Surrogate-model predictions for materials that may not exist (not calculations).

Task: estimate the ML-r²SCAN+rVV10 result for the (10-10) surface of K2Cs (P63/mmc).
Answer: E_vac − E_F 2.15 eV

Q: What does ML-r²SCAN+rVV10 give for the (110) surface of CrRhSn (F-43m)?
A: The E_vac − E_F is 4.47 eV.

Task: estimate the ML-r²SCAN result for the (130) surface of Nd3WRu2Si12 (Cmmm).
Answer: E_vac − E_F 4.10 eV

Task: estimate the ML-r²SCAN+rVV10 result for ZnAl2YLi2Se3(20-21) surface (P6/mmm).
Answer: E_vac − E_F 3.44 eV

Q: What does ML-r²SCAN give for Ga2MoTa3C2(01-11) surface (P3m1)?
A: The E_vac − E_F is 4.16 eV.

Task: estimate the ML-r²SCAN result for the (102) surface of SrYPd2Al4 (Amm2).
Answer: E_vac − E_F 3.51 eV

Task: estimate the ML-r²SCAN result for PdBa4P(001) surface (C2/m).
Answer: E_vac − E_F 2.52 eV

Task: estimate the ML-r²SCAN result for Lu3C(10-11) surface (R-3c).
Answer: E_vac − E_F 3.03 eV